Learned estimates of DFT results (not first-principles results).

We ran ML-DFT-r2SCAN on the point defect Va$_{\mathrm{Mg}}^{×}$ in Mg$_{11}$Rh$_{2}$ (I-43m) (Mg-rich regime) and found that its defect formation energy is 0.97 eV.
We ran ML-DFT-r2SCAN on NbGa$_{3}$ on top of CdS(0001) and found that its interface energy is 0.77 J/m².
We ran ML-r2SCAN+rVV10 on RbAtCl4 (I4/mcm) and found that its heat of formation is -1.12 eV atom⁻¹.
We ran ML-DFT-HSE06 on NiFe$_{2}$F$_{8}$ (C2) and found that its optical permittivity ε$_{opt}$ is 2.57.